Estimates, from a fitted model

For each compound: ML-estimated unit-cell parameter a [ångströms]; ML-estimated modulus of rigidity [GPa]
FeIn2Zr6 [#189]: 8.1 48.5
Fe2Ba5N4 [#130]: 9.7 17.1
CdCa2N2 [#139]: 3.64 46.0
AlPPd5 [P4/mmm]: 3.87 67
BaPtTeO6 [P312]: 5.27 39.5
CsMnFeCl6 [Fd-3m]: 10.1 9.4
Nd0.8Pr0.2Lu0.9Sb [#139]: 4.60 35.0
NbLiN2 [#166]: 3.19 89
HgCsAs [#194]: 4.74 14.9
CoCr2Cs2O8 [#166]: 6.6 15.8
PtCoS3 [#148]: 6.7 48.1
Ho2KTe2S2O5 [#123]: 5.17 26.3
MnHo2O4Ge2 [#139]: 5.26 47.3
Mg4CsP3 [#123]: 4.31 23.4
LuRbTe2 [#166]: 4.42 18.6
Zn3Ir2Ce [#191]: 5.62 44.2
Mg2V0.08SiRu0.92 [#225]: 8.0 60
Nb2.8V0.2Al [#223]: 5.66 46.4
HoP2 [#191]: 5.55 56
Ni0.74Co1.26ScSbO6 [#146]: 5.39 79
Nd9Sb5S5 [P4/n]: 7.0 36.9
Cu4CdCa [#216]: 7.2 36.0
Ca2Y0.01Co0.99O2Ni1.95S2 [#139]: 3.83 42.5
V0.3Nb0.7Ni2Ge [Fm-3m]: 6.8 49.2
Sn4CsP3O12 [#161]: 9.6 15.0
YbCl [Pm-3m]: 4.21 21.3
InAg3C3O6 [R-3c]: 10.0 15.7
PtPdLi2 [#216]: 4.17 42.4
Zr2.67Ge1.33 [#223]: 6.5 84
FeMg0.4Zn0.07Co1.33O4 [#227]: 8.7 72
YRb2KBr6 [#225]: 11.2 7.0
Ru3Ni4NaO [#140]: 6.03 75